- Ga(010) on B-ended NbB2(0001) (aluminium diboride structure): ML-r2SCAN+rVV10 (remark: this method failed a lab check) contact angle θ 37 degrees